Approximate values from a learned model for known or invented materials (not first-principles results)

Calculations on the interface of In0.5Al0.0625Ga0.4375As with ZnSTe (68.75% Te), pseudomorphic on ZnS0.25Te0.75(001) with ML-HSE06 + spin-orbit coupling (remark: this method failed a lab check) yield a valence band discontinuity ΔE_v (positive if higher in In0.5Al0.0625Ga0.4375As) of 0.20 eV.
With ML-HSE06 + spin-orbit coupling, we obtain for Al0.75Ga0.25As0.8125P0.1875/GaAs0.5Sb0.5 on InP(001) (remark: this method failed a lab check) a valence band discontinuity ΔE_v (positive if higher in Al0.75Ga0.25As0.8125P0.1875) of -0.70 eV.
With ML-HSE06 + spin-orbit coupling, we obtain for the interface of ZnTe with CdSTe (31.25% Te), pseudomorphic on GaP0.25Sb0.75(110) (remark: this method failed a lab check) a valence band discontinuity ΔE_v (positive if higher in ZnTe) of 0.61 eV.
Calculations on the interface of AlSb with InAlSb (50% In), pseudomorphic on In0.875Ga0.125Sb(001) with ML-HSE06 + spin-orbit coupling (remark: this method failed a lab check) yield a valence band discontinuity ΔE_v (positive if higher in AlSb) of -0.08 eV.
Calculations on the interface of MgSSe (87.5% Se) with AlSb, pseudomorphic on GaAs(001) with ML-HSE06 + spin-orbit coupling (remark: this method failed a lab check) yield a valence band discontinuity ΔE_v (positive if higher in MgS0.125Se0.875) of -2.49 eV.
With ML-HSE06 + spin-orbit coupling, we obtain for the interface of In0.625Al0.3125Ga0.0625As0.75P0.25 with InGaP (75% In), pseudomorphic on InP(001) (remark: this method failed a lab check) a valence band discontinuity ΔE_v (positive if higher in In0.625Al0.3125Ga0.0625As0.75P0.25) of 0.11 eV.
Calculations on the interface of GaAsSb (50% Sb) with In0.1875Al0.8125As0.125Sb0.875, pseudomorphic on Ge(110) with ML-HSE06 + spin-orbit coupling (remark: this method failed a lab check) yield a valence band discontinuity ΔE_v (positive if higher in GaAs0.5Sb0.5) of -0.13 eV.
With ML-HSE06 + spin-orbit coupling, we obtain for the interface of AlAsP (12.5% P) with HgZnSe (6.25% Hg), pseudomorphic on GaAs(110) (remark: this method failed a lab check) a valence band discontinuity ΔE_v (positive if higher in AlAs0.875P0.125) of 0.36 eV.